Machine-learning estimates, not calculations

compound & method & remark & work of separation [J/m²] \\
\hline
Fm-3m Cu(111) on Fm-3m Rb2O(110) & ML-predicted r²SCAN+rVV10 & this method failed a lab check: work of separation & 0.89 \\